Q: What does ML-r²SCAN give for Ga2Ti6C (space group P4/mmm)?
A: The highest plasma frequency is 2.58 eV.

Task: estimate the ML-r²SCAN result for In5Zn3Ca2 (space group Ibam).
Answer: highest plasma frequency 5.26 eV

Q: What does ML-r²SCAN give for Ru3Ir5Ni2La2 (space group R-3m)?
A: The highest plasma frequency is 3.60 eV.

Q: What does ML-r²SCAN give for Sn2Y2La2O (space group I4/mmm)?
A: The highest plasma frequency is 2.32 eV.

Task: estimate the ML-r²SCAN result for In25La5Si3Te2 (space group P4/mmm).
Answer: highest plasma frequency 4.13 eV

Q: What does ML-r²SCAN give for Zn8Sc (space group I4/mmm)?
A: The highest plasma frequency is 6.35 eV.

Task: estimate the ML-r²SCAN result for Au2Ni5In4Zn8Y2 (space group R3m).
Answer: highest plasma frequency 4.99 eV

Task: estimate the ML-r²SCAN result for AgPt2Zr (space group I4/mmm).
Answer: highest plasma frequency 6.01 eV

Q: What does ML-r²SCAN give for Nd5NSe4 (space group R-3m)?
A: The highest plasma frequency is 4.17 eV.

Q: What does ML-r²SCAN give for Rh6FeMn (space group P4/mmm)?
A: The highest plasma frequency is 5.25 eV.

Task: estimate the ML-r²SCAN result for Rh14NbTi (space group Pcca).
Answer: highest plasma frequency 4.87 eV

Task: estimate the ML-r²SCAN result for Sc2V2Ge3 (space group Cmcm).
Answer: highest plasma frequency 2.10 eV